Approximate values from a learned model for materials that may not exist

ML-r²SCAN+rVV10 run on P63/mmc MoS2(0001) on P41212 MgAs4(100) (remark: this method failed a lab check) finished: work of separation W_sep = 0.25 J m⁻²
ML-r²SCAN+rVV10 run on InF3(0001) on TiO2(101) (I41/amd) (remark: this method failed a lab check) finished: work of separation W_sep = 1.02 J m⁻²
ML-r²SCAN+rVV10 run on TiS3(001) on Ni(100) (remark: this method failed a lab check) finished: work of separation W_sep = 2.39 J m⁻²
ML-r²SCAN+rVV10 run on I4/mmm Ca2ZnN2(001) on F-43m BP(110) (remark: this method failed a lab check) finished: work of separation W_sep = 0.76 J m⁻²
ML-r²SCAN+rVV10 run on TaN(10-10) (P-6m2) on AuI(001) (remark: this method failed a lab check) finished: work of separation W_sep = 0.25 J m⁻²
ML-r²SCAN+rVV10 run on BaSnO3(100) on CdSb2O6(100) (P42/mnm) (remark: this method failed a lab check) finished: work of separation W_sep = 1.54 J m⁻²
ML-r²SCAN+rVV10 run on Pt2Si(100) on MgAl2O4(110) (remark: this method failed a lab check) finished: work of separation W_sep = 1.28 J m⁻²
ML-r²SCAN+rVV10 run on Mg3NF3(100) on CdBr2(0001) [4H polytype] (remark: this method failed a lab check) finished: work of separation W_sep = 0.24 J m⁻²
ML-r²SCAN+rVV10 run on F-43m InSb(110) on C2/m Lu2Si2O7(110) (remark: this method failed a lab check) finished: work of separation W_sep = 0.39 J m⁻²
ML-r²SCAN+rVV10 run on Ca3GeO(110) on NbP(103) (remark: this method failed a lab check) finished: work of separation W_sep = 1.84 J m⁻²
ML-r²SCAN+rVV10 run on BaMg2Sb2(0001) on Mg(0001) (remark: this method failed a lab check) finished: work of separation W_sep = 0.86 J m⁻²
ML-r²SCAN+rVV10 run on BaGeO3(001) on CaF2(110) (remark: this method failed a lab check) finished: work of separation W_sep = 0.78 J m⁻²
ML-r²SCAN+rVV10 run on Nb3Sn(111) on PdSb2(100) (remark: this method failed a lab check) finished: work of separation W_sep = 2.90 J m⁻²
ML-r²SCAN+rVV10 run on PdCoO2(0001) on PaAs2(001) (remark: this method failed a lab check) finished: work of separation W_sep = 4.20 J m⁻²
ML-r²SCAN+rVV10 run on Pnma PtGe(011) on I4/mcm Ni2B(211) (remark: this method failed a lab check) finished: work of separation W_sep = 2.83 J m⁻²
ML-r²SCAN+rVV10 run on Zr3Al3C5(0001) on Cu3TaSe4(110) (remark: this method failed a lab check) finished: work of separation W_sep = 1.51 J m⁻²
ML-r²SCAN+rVV10 run on CsF(100) on Mo2N(001) (remark: this method failed a lab check) finished: work of separation W_sep = 0.78 J m⁻²
ML-r²SCAN+rVV10 run on Au(111) on Li3NbO4(110) (remark: this method failed a lab check) finished: work of separation W_sep = 0.63 J m⁻²
ML-r²SCAN+rVV10 run on PrOCl(001) on SrO(100) (remark: this method failed a lab check) finished: work of separation W_sep = 0.32 J m⁻²
ML-r²SCAN+rVV10 run on GeF2(011) on ZnSb2O6(100) (remark: this method failed a lab check) finished: work of separation W_sep = 0.94 J m⁻²
ML-r²SCAN+rVV10 run on HfSe3(001) on ScNbO4(010) (remark: this method failed a lab check) finished: work of separation W_sep = 0.38 J m⁻²
ML-r²SCAN+rVV10 run on Al(111) on TaSe3(001) (remark: this method failed a lab check) finished: work of separation W_sep = 0.84 J m⁻²
ML-r²SCAN+rVV10 run on Tc(10-11) on BeAl2O4(101) (remark: this method failed a lab check) finished: work of separation W_sep = 1.92 J m⁻²
ML-r²SCAN+rVV10 run on Pm-3m TiIr3(110) on Cmcm BaCu4S3(011) (remark: this method failed a lab check) finished: work of separation W_sep = 2.69 J m⁻²
ML-r²SCAN+rVV10 run on Bi2Te2Se(0001) on monoclinic MoTe2(001) (remark: this method failed a lab check) finished: work of separation W_sep = 0.27 J m⁻²
ML-r²SCAN+rVV10 run on P63/m Nb3Te4(10-10) on Fm-3m TbAs(100) (remark: this method failed a lab check) finished: work of separation W_sep = 0.92 J m⁻²
ML-r²SCAN+rVV10 run on Ni3S2(01-12) on K(110) (remark: this method failed a lab check) finished: work of separation W_sep = 1.21 J m⁻²
ML-r²SCAN+rVV10 run on Ti2GaC(0001) on BaGeO3(001) (remark: this method failed a lab check) finished: work of separation W_sep = 1.81 J m⁻²
ML-r²SCAN+rVV10 run on In2Ge2O7(111) on Se(10-10) (remark: this method failed a lab check) finished: work of separation W_sep = 0.45 J m⁻²
ML-r²SCAN+rVV10 run on HfN(100) on CaTi2O4(001) (remark: this method failed a lab check) finished: work of separation W_sep = 2.07 J m⁻²
ML-r²SCAN+rVV10 run on Cu2ZnSiS4(010) on Cu2O(110) (remark: this method failed a lab check) finished: work of separation W_sep = 0.91 J m⁻²
ML-r²SCAN+rVV10 run on ZrSi2(010) on IrO2(101) (remark: this method failed a lab check) finished: work of separation W_sep = 4.34 J m⁻²